formula	space group	system	functional	remark	result
rhombohedral Zn2LuLiTe4 (0001)	No. 160	-	ML-DFT (r2SCAN)	-	surface energy 0.29 J m⁻²
monoclinic Zn2CdBr6 (10-1)	No. 7	-	ML-r2SCAN+rVV10	-	surface energy 0.24 J m⁻²
Hf6Mn4AgAu	P4/mmm	-	ML-DFT (r2SCAN)	-	plasma frequency ωp 3.40 eV
rhombohedral Pb7TeO13	No. 160	substitutional F impurity at the Te site	ML-PBE0	further charges may be stable	(+1/0) CTL above the VBM 0.88 eV
cubic CdCaCs2Cl6	No. 225	-	ML-r2SCAN+rVV10	-	effective mass (holes) 2.03 m₀
monoclinic Ni5Te4O12Br2	No. 15	-	ML-r2SCAN+U+rVV10	-	me* 8.4 m₀
monoclinic GaNaTeSb	No. 3	-	ML-DFT (r2SCAN)	-	bulk modulus B 24.3 GPa
trigonal Ga23Ge2Sb23	No. 156	-	ML-hybrid DFT (HSE06)	-	predicted electronic band gap 0.38 eV
Sn(PO4)F	Pnma	-	ML-DFT (r2SCAN)	-	static relative permittivity 6.48
Fm-3m NaCl(100)/Pnma SrV2O6(001) heterointerface	-	-	ML-r2SCAN+rVV10 with HSE06 band edges	-	valence-band offset (NaCl minus SrV2O6) 0.20 eV
film of Fm-3m Ir(110) on I41/a SrZnF4(001)	-	-	ML-r2SCAN+rVV10	this method failed a lab check	work of separation per unit area 0.94 J m⁻²
GdYO2Te	P3m1	-	ML-DFT (r2SCAN)	-	me* 1.01 m₀
R-3 CaMgC2O6(21-34) with a Fm-3m HfN(100) overlayer	-	-	ML-r2SCAN+rVV10 with HSE06 band edges	this method failed a lab check	n-SBH 1.32 eV
GdIn2O4	C2/m	(201) surface, from the bulk band edges	ML-hybrid DFT (HSE06)	-	ionisation energy 5.70 eV
orthorhombic WOTe7Cl5	No. 54	-	ML-r2SCAN+rVV10	-	predicted electronic band gap 0.61 eV
monoclinic TaCo15Si16O48	No. 8	-	ML-DFT (r2SCAN)	-	bulk modulus B 114 GPa
Fm-3m YSe(100) on P21/m ZrS3(001)	-	-	ML-r2SCAN+rVV10	this method failed a lab check	work of separation per unit area 1.44 J m⁻²
Ag3PSe4	I-42m	Ag vacancy, in the growth that favours it most	ML-r2SCAN with HSE06 band edges	further charges may be stable	formation energy for EF in the middle of the band gap -0.08 eV
Ba in Ta at 550 K	-	-	ML-DFT (r2SCAN)	-	Gibbs free energy of grain boundary segregation -1.70 eV
Pa9Ta3N20	P-1	S on N's site	ML-DD-RSH-CAM	further charges may be stable	(+1/0) CTL above the VBM 2.12 eV
hexagonal Pd4Zr4Li2GeSb3	No. 187	-	ML-r2SCAN+rVV10	-	bulk modulus B 125 GPa
rhombohedral Sn2Co3Nb2 (01-15)	No. 160	-	ML-DFT (r2SCAN)	-	surface energy 1.97 J m⁻²
hexagonal GaCa3Na3P4	No. 186	H interstitial, defect formation energy minimized over growth conditions	ML-r2SCAN with HSE06 band edges	further charges may be stable	formation energy for EF in the middle of the band gap 1.02 eV
film of Fm-3m ThN(100) on Pmn21 Cu2CdGeS4(110)	-	-	ML-r2SCAN+rVV10	this method failed a lab check	work of separation per unit area 1.74 J m⁻²